Within ML-HSE06, on the structure from r²SCAN+rVV10, P2TeSe2 in R-3m is found to have a high-frequency dielectric constant (HSE06) of 31.
ZrGa2 on AlGaN2 (10-10) was studied in ML-r²SCAN with HSE06 band edges (remark: this method failed a lab check), where its Ec − EF at the interface equals 1.5 eV.
a-Ga21Te79 was studied in ML-r²SCAN+D3 (remark: a learned potential made the glass), where its energy of formation equals -0.1 eV/atom.
amorphous B59N31Al10 at 2.116 g/cm³ was studied in ML-r²SCAN+rVV10 (remark: a learned potential made the glass), where its formation energy E_f equals -0.6 eV/atom.
Within ML-DD-RSH-CAM, the point defect N_C in C4H5CoN9 in P21/c (remark: further charges may be stable) is found to have a charge-state transition level (+/0) referenced to the VBM of 1.6 eV.
ordered Ba0.5Ca0.5PdP in P-6m2 was studied in ML-r2SCAN meta-GGA, where its heat of formation equals -1.1 eV/atom.
The (100) surface of La2Ti3Si4 in P21/c was studied in ML-RPBE, where its DFT-RPBE adsorption energy E_ads of N equals -1.3 eV.
Within ML-HSE06 hybrid DFT, the (111) surface of NaCl in Fm-3m (from the bulk band edges) is found to have an ionization energy of 7.7 eV.
CoAsS (120) [Pca21] on a MoTe2 (0001) [P63/mmc] substrate was studied in ML-r²SCAN+rVV10 (remark: this method failed a lab check), where its work of separation per unit area equals 0.4 J/m2.
Tc (0001) [P63/mmc] on a SrSe (100) [Fm-3m] substrate was studied in ML-r²SCAN+rVV10 (remark: this method failed a lab check), where its work of separation per unit area equals 1.2 J/m2.
Within ML-r²SCAN+rVV10, In4SbSe7S10 in P21 is found to have a bulk elastic modulus of 21 GPa.
AgZn5 in P4/mmm was studied in ML-r²SCAN, from the Fermi surface, where its average unscreened plasma frequency equals 8.9 eV.
WSiCr14 in P4/mmm was studied in ML-r2SCAN meta-GGA, where its heat of formation equals 0.0 eV/atom.
a Ca0.5Pb0.5SnO3/Ca0.5Pb0.5Sn0.5Ti0.5O3 heterostructure, coherently strained to (001)-oriented SrTiO3 was studied in an ML model of a dielectric-dependent hybrid with spin–orbit coupling (remark: this method failed a lab check), where its ΔEc (Ca0.5Pb0.5Sn0.5Ti0.5O3 relative to Ca0.5Pb0.5SnO3) equals 0.2 eV.
Within ML-r2SCAN meta-GGA, a dilute V solute in Hf in P6/mmm is found to have a heat of solution with respect to the pure elemental solute of 0.6 eV.
Within ML-r2SCAN meta-GGA, amorphous Sb56Al28Sn16 oxide (remark: a learned potential made the glass) is found to have a DC dielectric constant of 13.
Within ML-r²SCAN+rVV10, the Cs6SeI(010) surface in C2/m is found to have a surface energy γ of 0.1 J/m2.
crystalline Zr3WN4 on amorphous HfSiO4 was studied in ML-r2SCAN meta-GGA (remark: a learned potential made the glass; this method failed a lab check), where its EWF equals 4.6 eV.
a Ba0.5Sr0.5TiO3/LaAl0.75Y0.25O3 heterostructure, coherently strained to (001)-oriented SrTiO3 was studied in an ML model of a dielectric-dependent hybrid with spin–orbit coupling (remark: this method failed a lab check), where its ΔEv (Ba0.5Sr0.5TiO3 relative to LaAl0.75Y0.25O3) equals 0.3 eV.
Zn2TaN3 in P21/c was studied in ML-r2SCAN meta-GGA, where its high-frequency dielectric constant ε∞ (r2SCAN) equals 7.2.
Within ML-r²SCAN+rVV10 with HSE06 band edges, a ZnGeP2 (110) [I-42d]/MgO (100) [Fm-3m] stack is found to have a ΔEv (ZnGeP2 relative to MgO) of 1.1 eV.
Sc6GeS5 in P6322 was studied in ML-r2SCAN meta-GGA, where its heat of formation equals -1.9 eV/atom.
Within ML-r2SCAN meta-GGA, largely disordered Sc3Ir on amorphous ZrO2 (remark: a learned potential made the glass; this method failed a lab check) is found to have an EWF of 3.5 eV.
Cu with Hf in solid solution (900 K) was studied in ML-r2SCAN meta-GGA, where its free energy of solute segregation to grain boundaries equals -0.8 eV.
CdGa2Te2Se2 in C2 was studied in ML-r²SCAN and r²SCAN+rVV10, where its εs equals 11.
Within ML-r²SCAN+rVV10 with HSE06 band edges, 1L WSe2 on a PtTe electrode (remark: this method failed a lab check) is found to have an Ec − EF at the interface of 1.3 eV.
SbPO4 in Cmcm was studied in ML-r²SCAN, without spin-orbit coupling, over all directions, where its me* equals 0.9 m_0.
Within ML-HSE06 with spin–orbit coupling, a Si0.34375Ge0.65625/Si0.28125Ge0.71875 heterostructure, coherently strained to (001)-oriented Si0.5Ge0.5 (remark: this method failed a lab check) is found to have a ΔEv (Si0.34375Ge0.65625 relative to Si0.28125Ge0.71875) of -0.1 eV.
Within ML-r²SCAN+rVV10, W2MoTe2S4 in P3m1 is found to have a heat of formation of -0.6 eV/atom.
Within ML-r²SCAN+rVV10, Cs2K4Rb3I6Cl3 in P-3m1 is found to have a me* of 0.4 m_0.
Within ML-r²SCAN+rVV10, a dilute Sn impurity in C in P63/mmc is found to have a heat of solution with respect to the pure elemental solute of 7.3 eV.
an In0.875Ga0.125As/In0.3125Al0.6875As heterostructure, coherently strained to (001)-oriented GaSb was studied in ML-HSE06 with spin–orbit coupling (remark: this method failed a lab check), where its ΔEc (In0.3125Al0.6875As relative to In0.875Ga0.125As) equals 0.9 eV.